Within ML-DFT (r2SCAN), BaAlCo2Ir4Pt (space group R3m) is found to have an αs (opaque sample) of 38 %.